Properties predicted by machine learning for materials that may not exist (not first-principles results)

ML-r²SCAN gives a (30-32) slab of hexagonal Zr3CuBe5 (P-62m) a WF of 3.76 eV.
ML-DD-RSH-CAM with spin-orbit coupling gives Be3AlPS3 (Pmc21) a predicted E_gap of 4.06 eV.
ML-PBE0 predicts that a substitutional Fe impurity at the Al site in rhombohedral LaAlO3 (lanthanum aluminate) (R-3c) (remark: further charges may be stable) has a charge-state transition level (+/0) referenced to the VBM of 1.01 eV.
ML-r²SCAN predicts that W3C2 (R-3c) has a bulk resistivity at room temperature of 58 μΩ·cm.
ML-r2SCAN+rVV10 with HSE06 band edges gives monolayer germanium monosulfide in contact with niobium(110) (remark: this method failed a lab check) an electron injection barrier of 1.14 eV.
ML-r2SCAN with HSE06 band edges gives a substitutional N impurity at the O site in monoclinic InSbO4 (indium antimonate) (P2_1/c) (in the growth that favours it most) (remark: further charges may be stable) a formation energy with the Fermi level at midgap of 3.24 eV.
ML-HSE06 with spin–orbit coupling gives the ZnCdSe (Zn fraction 0.4375)/InGaSb (In fraction 0.125) heterojunction on InP(001) (remark: this method failed a lab check) a band offset VBM(Zn0.4375Cd0.5625Se) − VBM(In0.125Ga0.875Sb) of -1.72 eV.
ML-HSE06 predicts that a substitutional O impurity at the Cl site in tetragonal AuCl (gold(I) chloride) (I4_1/amd) (remark: further charges may be stable) has a charge-state transition level (0/−) referenced to the VBM of 0.96 eV.
ML-r²SCAN gives Nd2MoO6 (I41/acd) a bulk modulus B_0 of 112 GPa.
ML-r²SCAN predicts that monoclinic RhGa2Ge (P2_1) has a plasma frequency of 3.36 eV.
ML-HSE06 gives a substitutional F impurity at the O site in orthorhombic BaGeO3 (barium germanate) (Pnma) (remark: further charges may be stable) a charge-state transition level (+/0) referenced to the VBM of 3.70 eV.
ML-r2SCAN+rVV10 gives a-Ge3As21Se76 (at.%) (remark: a learned potential made the glass) a mass per unit volume of 4.30 g/cm³.
ML-HSE06, on the structure from r2SCAN+U predicts that monoclinic Gd2W2O7 (P2_1) has an ε_∞ (HSE06) of 5.63.
ML-r²SCAN gives SiGe(100) contacted by gallium an interfacial energy per unit area (γ_int) of 0.69 J/m².
ML-r²SCAN gives a (10-11) slab of hexagonal Rh2Al5 (P6_3/mmc) a surface energy per unit area of 1.66 J/m².
ML-r²SCAN gives hexagonal Ra2Al9In6As31 (P6_3/mmc) (at 300 K) an isotopically pure lattice thermal conductivity of 2.71 W/m-K.